A single Co ↔ Te site swap in tetragonal Co8Al3Te7 (space group I4/mmm) (charge: 0) was studied in ML-r2SCAN+rVV10, where its formation energy of a pair of neighbouring anti-site defects equals 3.01 eV.
A single Ba ↔ Zr site swap in hexagonal ZrBaO3 (space group P63/mmc) (charge: 0) was studied in ML-r²SCAN, where its formation energy of a pair of neighbouring anti-site defects equals 5.73 eV.